rhombohedral zinc hexafluorostannate (01-12) with a tetragonal tantalum arsenide (101) overlayer by ML-r²SCAN+rVV10 with HSE06 band edges (remark: this method failed a lab check) → n-type SBH 0.4 eV
K2NpZr2S6 (C2/m) by ML-r²SCAN+rVV10 → bulk elastic modulus 44 GPa
a-SiO2/(V,Ga)O_x/a-HfO2 (V:Ga = 75:25 in the interlayer) by ML-DFT-r2SCAN (remark: a learned potential made the glass; this method failed a lab check; the HfO2 is largely crystalline) → Vth change -0.11 V
N0.6Be0.4O1.3 on gallium nitride by ML-r²SCAN with hybrid band edges (remark: a learned potential made the glass; this method failed a lab check) → conduction band offset (CBO, N0.6Be0.4O1.3 relative to GaN) 2.5 eV
Bi6HfO8(PO4)2 (C2), substitutional zinc impurity at the hafnium site by ML-r²SCAN with HSE06 band edges (remark: further charges may be stable) → acceptor ionization energy (-/0) 0.8 eV
glassy Mg0.31Sn0.29S0.4 by ML-DFT-r2SCAN (remark: a learned potential made the glass) → zero-frequency dielectric constant 18
VCrCd (P4mm) by ML-DFT-r2SCAN → enthalpy of formation 0.1 eV atom⁻¹
BaBi2Se4 (Cccm) by ML-r²SCANh → enthalpy of formation -1.0 eV atom⁻¹
InAlSb2 (P-4m2), Sb vacancy by ML-DD-RSH-CAM (remark: further charges may be stable) → acceptor ionization energy (-/0) 0.8 eV
SrTa4W8 (P-1) by ML-DFT-HSE06 → estimated electronic band gap 0.0 eV
K2CuV2Se7 (P-42_1m) by ML-r²SCAN+U → enthalpy of formation -0.8 eV atom⁻¹
glassy Hf0.71Zr0.22Ta0.07O2.035 by ML-r²SCAN+rVV10 (remark: a learned potential made the glass) → modulus of elasticity in tension 145 GPa